Approximate values from a learned model for materials that may not exist (not calculations)

Formula & Functional & Remark & Density [g/cm³] \\
\hline
amorphous Fe56Co26Ca18 & ML-r2SCAN & a learned potential made the glass & 5.9 \\
amorphous Ti69B22Ca9 oxide & ML-r2SCAN+rVV10 & a learned potential made the glass & 3.5 \\